Estimated by a model fitted to DFT

According to ML-HSE06, a Na_{Zr}-Mn_{i} pair in HfZrO4 (Pc) (an ordered alloy) has an Eb ((Na_{Zr}–Mn_{i}) (q = -3) formed from Na_{Zr} (q = -3) + Mn_{i} (q = 0), energy cost of separating the pair) of 0.5 eV.

According to estimated HSE06, Fe on Zn's site next to interstitial C in wurtzite ZnO (P63mc) has an Eb (p-type limit, EF = Ev, energy cost of separating the pair) of -1.16 eV.

According to ML-predicted HSE06, a B_{Hf}-Vac_{Hf} pair in monoclinic HfO2 has an Eb (Fermi level at the host's own trapped hole's level, energy cost of separating the pair) of -0.03 eV.

According to ML-HSE06, a Nb_{B}-H_{i} pair in hexagonal BN has an Eb (neutral pair from neutral constituents, energy cost of separating the pair) of 3.2 eV.

At the ML-predicted HSE06 level, a Fe_{B}-Fe_{B} pair in cubic BAs (F-43m) shows an Eb ((Fe_{B}–Fe_{B}) (q = -2) formed from Fe_{B} (q = -1) + Fe_{B} (q = -1), energy cost of separating the pair) of -0.28 eV.

At the ML-HSE06 level, C on Zr's site next to Ge on Zr's site in monoclinic ZrO2 (P21/c) shows an Eb ((C_{Zr}–Ge_{Zr}) (q = 0) formed from C_{Zr} (q = 0) + Ge_{Zr} (q = 0), energy cost of separating the pair) of 0.79 eV.

According to surrogate HSE06, a Nb_{Sc}-Te_{O} pair in cubic Sc2O3 (Ia-3) has an Eb ((Nb_{Sc}–Te_{O}) (q = +1) formed from Nb_{Sc} (q = +1) + Te_{O} (q = 0), energy cost of separating the pair) of 0.74 eV.

According to ML-estimated HSE06, Hf on Al's site next to Sc on Al's site in alpha-Al2O3 (R-3c) has an Eb ((Hf_{Al}–Sc_{Al}) (q = -3) formed from Hf_{Al} (q = -1) + Sc_{Al} (q = -2), energy cost of separating the pair) of 1.45 eV.

At the estimated HSE06 level, Cd on Si's site next to Ge on C's site in 4H-SiC (P63mc) shows an Eb ((Cd_{Si}–Ge_{C}) (q = -1) formed from Cd_{Si} (q = -1) + Ge_{C} (q = 0), energy cost of separating the pair) of 0.52 eV.

According to ML-predicted HSE06, Sn on Si's site next to a vacancy of Zr in ZrSiO4 (I41/amd) has an Eb ((Sn_{Si}–Vac_{Zr}) (q = -2) formed from Sn_{Si} (q = 0) + Vac_{Zr} (q = -2), energy cost of separating the pair) of 0.79 eV.

According to estimated HSE06, a C_{O}-Vac_{Si} pair in α-quartz SiO2 has an Eb ((C_{O}–Vac_{Si}) (q = -1) formed from C_{O} (q = 0) + Vac_{Si} (q = -1), energy cost of separating the pair) of 6.52 eV.

At the estimated HSE06 level, Ti on Mo's site next to interstitial Fe in 2H-MoS2 (P63/mmc) shows an Eb (p-type limit, EF = Ev, energy cost of separating the pair) of 1.17 eV.

According to ML-estimated HSE06, a C_{N}-C_{i} pair in β-Si3N4 has an Eb ((C_{N}–C_{i}) (q = -1) formed from C_{N} (q = -1) + C_{i} (q = 0), energy cost of separating the pair) of 1.42 eV.

At the ML-estimated HSE06 level, a Ba_{C}-Cl_{i} pair in C (Fd-3m) shows an Eb ((Ba_{C}–Cl_{i}) (q = 0) formed from Ba_{C} (q = -1) + Cl_{i} (q = +1), energy cost of separating the pair) of 3.8 eV.

According to ML-predicted HSE06, an I_{O}-Co_{i} pair in β-Ga2O3 (C2/m) has an Eb ((I_{O}–Co_{i}) (q = +5) formed from I_{O} (q = +3) + Co_{i} (q = +2), energy cost of separating the pair) of -1.63 eV.

At the estimated HSE06 level, a Mn_{i}-Na_{i} pair in Si shows an Eb (neutral pair from neutral constituents, energy cost of separating the pair) of 0.35 eV.

At the ML-HSE06 level, Ag on Si's site next to S on O's site in Si2N2O (Cmc21) shows an Eb (n-type limit, EF = Ec, energy cost of separating the pair) of 0.27 eV.

According to ML-estimated HSE06, a Sn_{Ga}-Y_{Ga} pair in GaN has an Eb (p-type limit, EF = Ev, energy cost of separating the pair) of -0.03 eV.

At the ML-estimated HSE06 level, Fe on Ce's site next to interstitial N in ceria (CeO2) (Fm-3m) shows an Eb ((Fe_{Ce}–N_{i}) (q = +3) formed from Fe_{Ce} (q = 0) + N_{i} (q = +3), energy cost of separating the pair) of 1.57 eV.

According to ML-estimated HSE06, Al on N's site next to Hf on Al's site in wurtzite AlN (P63mc) has an Eb ((Al_{N}–Hf_{Al}) (q = 0) formed from Al_{N} (q = -1) + Hf_{Al} (q = +1), energy cost of separating the pair) of 1.47 eV.

According to estimated HSE06, a Cl_{O}-Si_{Cu} pair in Cu2O (Pn-3m) has an Eb (n-type limit, EF = Ec, energy cost of separating the pair) of 0.09 eV.

At the ML-estimated HSE06 level, a Cu_{Mg}-Li_{i} pair in MgO shows an Eb (neutral pair from neutral constituents, energy cost of separating the pair) of 3.81 eV.

According to ML-HSE06, a Ga_{In}-P_{O} pair in bixbyite In2O3 (Ia-3) has an Eb ((Ga_{In}–P_{O}) (q = +5) formed from Ga_{In} (q = 0) + P_{O} (q = +5), energy cost of separating the pair) of 1.11 eV.

At the ML-predicted HSE06 level, a Sc_{Si}-Sr_{Hf} pair in HfSiO4 (I41/amd) shows an Eb ((Sc_{Si}–Sr_{Hf}) (q = +2) formed from Sc_{Si} (q = +1) + Sr_{Hf} (q = +1), energy cost of separating the pair) of 0.41 eV.